A fitted model's guesses for real and hypothetical materials

amorphous Y36In15Te49; ML-r2SCAN+rVV10 (remark: a learned potential made the glass); density 5.58 g cm⁻³
amorphous Sb13P4Te79S4; ML-r2SCAN+rVV10 (remark: a learned potential made the glass); density 5.64 g cm⁻³
Zr0.42La0.32Y0.16Si0.1Ox glass; ML-r2SCAN+rVV10 (remark: a learned potential made the glass); density 5.46 g cm⁻³
amorphous Ge15Se52S22Te11; ML-r2SCAN+rVV10 (remark: a learned potential made the glass); density 3.97 g cm⁻³
amorphous Sn43Al34Ge23 oxide; ML-r2SCAN+rVV10 (remark: a learned potential made the glass); density 5.18 g cm⁻³
boron oxynitride glass (BO0.644N0.571); ML-r2SCAN+rVV10 (remark: a learned potential made the glass); density 2.08 g cm⁻³
Ta0.6Hf0.22Sr0.12Si0.06Ox glass; ML-r2SCAN+rVV10 (remark: a learned potential made the glass); density 7.38 g cm⁻³
amorphous Mg31Zn28Sn24In17 oxide; ML-r2SCAN+rVV10 (remark: a learned potential made the glass); density 5.56 g cm⁻³
Zn0.47Si0.39Ga0.14Ox glass; ML-r2SCAN+rVV10 (remark: a learned potential made the glass); density 3.96 g cm⁻³
silicon boron calcium oxynitride glass (Si0.78B0.14Ca0.08O0.366N0.989); ML-r2SCAN+rVV10 (remark: a learned potential made the glass); density 2.79 g cm⁻³
In0.57Si0.31W0.12Ox glass; ML-r2SCAN+rVV10 (remark: a learned potential made the glass); density 5.51 g cm⁻³
zirconium barium silicon oxynitride glass (Zr0.42Ba0.33Si0.25O0.717N0.636); ML-r2SCAN+rVV10 (remark: a learned potential made the glass); density 4.92 g cm⁻³
amorphous As69Ga31 oxide; ML-r2SCAN+rVV10 (remark: a learned potential made the glass); density 4.18 g cm⁻³
aluminum silicon oxynitride glass (Al0.92Si0.08O0.754N0.524); ML-r2SCAN+rVV10 (remark: a learned potential made the glass); density 3.09 g cm⁻³
silicon titanium boron aluminum oxynitride glass (Si0.74Ti0.1B0.09Al0.07O0.557N0.909); ML-r2SCAN+rVV10 (remark: a learned potential made the glass); density 2.89 g cm⁻³
amorphous Al70Pd19Y11 oxide; ML-r2SCAN+rVV10 (remark: a learned potential made the glass); density 4.13 g cm⁻³
silicon boron zirconium calcium oxynitride glass (Si0.63B0.21Zr0.11Ca0.05O0.922N0.615); ML-r2SCAN+rVV10 (remark: a learned potential made the glass); density 2.87 g cm⁻³
amorphous Sr94Al6 oxynitride with 62% N; ML-r2SCAN+rVV10 (remark: a learned potential made the glass); density 4.04 g cm⁻³
Ge–P–Te–Se glass (33 at.% Ge, 9 at.% P, 40 at.% Te and 18 at.% Se); ML-r2SCAN+rVV10 (remark: a learned potential made the glass); density 4.95 g cm⁻³
SiBAlOx glass (Si:B:Al = 88:11:1); ML-r2SCAN+rVV10 (remark: a learned potential made the glass); density 2.17 g cm⁻³
glassy Fe–Co–Zr–Si (50 at.% Fe, 31 at.% Co, 9 at.% Zr and 10 at.% Si); ML-r2SCAN (remark: a learned potential made the glass); density 7.56 g cm⁻³
Mo–W–Bi–B glass (36 at.% Mo, 17 at.% W, 6 at.% Bi and 41 at.% B); ML-r2SCAN (remark: a learned potential made the glass); density 10.65 g cm⁻³
amorphous Co70Zn30 oxide; ML-r2SCAN+rVV10 (remark: a learned potential made the glass); density 5.62 g cm⁻³
Si–As–Te–S glass (11 at.% Si, 34 at.% As, 35 at.% Te and 20 at.% S); ML-r2SCAN+rVV10 (remark: a learned potential made the glass); density 4.31 g cm⁻³